Q: What does ML-r²SCAN+rVV10 give for a neutral missing Se atom (V_Se) in RbHf4Se8 (R-3m, rhombohedral)?
A: The change in total supercell magnetisation on introducing a vacancy is 0.00 μ_B.

Q: What does ML-DFT (r2SCAN) give for a neutral N vacancy in Hf5NbN3 (C2/m)?
A: The change in total supercell magnetisation on introducing a vacancy is 0.00 μ_B.

Q: What does ML-DFT (r2SCAN) give for a neutral missing O atom (V_O) in AlIrO4 (I4_1md, tetragonal)?
A: The change in total supercell magnetisation on introducing a vacancy is 0.04 μ_B.

Task: estimate the ML-DFT (r2SCAN) result for a neutral missing N atom (V_N) in Mg2NbN3 (Cmc2_1, orthorhombic).
Answer: change in total supercell magnetisation on introducing a vacancy 1.03 μ_B

Q: What does ML-DFT (r2SCAN) give for a neutral missing O atom (V_O) in BaSr2(SO4)3 (P1, triclinic)?
A: The change in total supercell magnetisation on introducing a vacancy is 0.00 μ_B.

Task: estimate the ML-DFT (r2SCAN) result for a neutral Te vacancy in Cs2In6Ge3Te14 (P-3m1).
Answer: change in total supercell magnetisation on introducing a vacancy 0.00 μ_B

Q: What does ML-DFT (r2SCAN) give for a neutral missing O atom (V_O) in Ti8MgSc3Nb4O24 (Pm-3m, cubic)?
A: The change in total supercell magnetisation on introducing a vacancy is 0.00 μ_B.

Task: estimate the ML-DFT (r2SCAN) result for a neutral missing Ag atom (Va_Ag) in Ag3VSe4 (Pmn2_1, orthorhombic).
Answer: change in total supercell magnetisation on introducing a vacancy 0.00 μ_B

Task: estimate the ML-DFT (r2SCAN) result for a neutral Pt vacancy in Zr15Co16Pt17 (F-43m).
Answer: change in total supercell magnetisation on introducing a vacancy -0.02 μ_B

Task: estimate the ML-DFT (r2SCAN) result for a neutral missing Ti atom (V_Ti) in Ti2Si (P6_3/mmc, hexagonal).
Answer: change in total supercell magnetisation on introducing a vacancy 0.01 μ_B

Task: estimate the ML-DFT (r2SCAN) result for a neutral missing O atom (V_O) in Li2SrSiO4 (Pnma, orthorhombic).
Answer: change in total supercell magnetisation on introducing a vacancy 0.00 μ_B

Task: estimate the ML-DFT (r2SCAN) result for a neutral missing O atom (V_O) in SbMn2O5 (Pbam, orthorhombic).
Answer: change in total supercell magnetisation on introducing a vacancy 0.00 μ_B

Task: estimate the ML-DFT (r2SCAN) result for a neutral missing N atom (V_N) in Ca2Zr6Ti6Si2N9 (I4/mmm, tetragonal).
Answer: change in total supercell magnetisation on introducing a vacancy 0.00 μ_B

Q: What does ML-DFT (PBEsol) give for a neutral missing Mg atom (V_Mg) in Mg3Ag6In (P2_1/m, monoclinic)?
A: The change in total supercell magnetisation on introducing a vacancy is 0.00 μ_B.

Task: estimate the ML-r²SCAN+rVV10 result for a neutral missing Cu atom (V_Cu) in Hf5Pd2Cu3In3Bi2 (R3m, rhombohedral).
Answer: change in total supercell magnetisation on introducing a vacancy 0.00 μ_B

Q: What does ML-r²SCAN+rVV10 give for a neutral missing Ti atom (V_Ti) in TiMnRhSi (F-43m, cubic)?
A: The change in total supercell magnetisation on introducing a vacancy is 0.27 μ_B.

Task: estimate the ML-DFT (r2SCAN) result for a neutral missing N atom (V_N) in Sc8ThN9 (P-31m, trigonal).
Answer: change in total supercell magnetisation on introducing a vacancy 0.00 μ_B

Task: estimate the ML-r²SCAN+rVV10 result for a neutral As vacancy in Ba4AsTe2Cl (I4/mmm).
Answer: change in total supercell magnetisation on introducing a vacancy 0.81 μ_B

Q: What does ML-r²SCANh give for a neutral missing Se atom (V_Se) in Ca2BiSe2(AsSe4) (Cmc2_1, orthorhombic)?
A: The change in total supercell magnetisation on introducing a vacancy is 0.00 μ_B.

Task: estimate the ML-DFT (r2SCAN) result for a neutral missing In atom (V_In) in Zr3NiIr2In2Sb (Imm2, orthorhombic).
Answer: change in total supercell magnetisation on introducing a vacancy 0.00 μ_B

Q: What does ML-DFT (PBEsol) give for a neutral missing Si atom (V_Si) in Ho3InSi4 (P-62c, hexagonal) (remark: 4f moments left out)?
A: The change in total supercell magnetisation on introducing a vacancy is 0.00 μ_B.

Task: estimate the ML-DFT (r2SCAN) result for a neutral missing N atom (V_N) in Y4ZnN5 (I4/m, tetragonal).
Answer: change in total supercell magnetisation on introducing a vacancy -0.03 μ_B

Q: What does ML-r²SCAN+rVV10 give for a neutral S vacancy in CuYS2 (I-42d)?
A: The change in total supercell magnetisation on introducing a vacancy is 0.00 μ_B.

Q: What does ML-DFT (PBEsol) give for a neutral N vacancy in Eu4Ti13N21 (C2/m)?
A: The change in total supercell magnetisation on introducing a vacancy is 1.76 μ_B.

Task: estimate the ML-DFT (r2SCAN) result for a neutral missing Pt atom (V_Pt) in CaPtAg (R3c, rhombohedral).
Answer: change in total supercell magnetisation on introducing a vacancy 0.00 μ_B

Task: estimate the ML-r²SCAN+rVV10 result for a neutral missing Ba atom (V_Ba) in Ba2CuGeSe4 (I-42m, tetragonal).
Answer: change in total supercell magnetisation on introducing a vacancy 0.00 μ_B

Q: What does ML-DFT (r2SCAN) give for a neutral Sn vacancy in Zr3AgSn (Cmcm)?
A: The change in total supercell magnetisation on introducing a vacancy is 0.00 μ_B.

Q: What does ML-DFT (r2SCAN) give for a neutral missing N atom (V_N) in Ba3SbN (Pm-3m, cubic)?
A: The change in total supercell magnetisation on introducing a vacancy is -0.01 μ_B.

Q: What does ML-DFT (r2SCAN) give for a neutral S vacancy in Ti8O2S3 (C2/m)?
A: The change in total supercell magnetisation on introducing a vacancy is 0.01 μ_B.

Task: estimate the ML-DFT (r2SCAN) result for a neutral missing Ni atom (V_Ni) in TaNiGa (F-43m, cubic).
Answer: change in total supercell magnetisation on introducing a vacancy 0.00 μ_B

Q: What does ML-r²SCAN+rVV10 give for a neutral N vacancy in Ba3MgHfN4 (Pnna)?
A: The change in total supercell magnetisation on introducing a vacancy is 0.97 μ_B.

Task: estimate the ML-r²SCAN+rVV10 result for a neutral missing Al atom (V_Al) in KZnAlAs2 (P3m1, trigonal).
Answer: change in total supercell magnetisation on introducing a vacancy 0.80 μ_B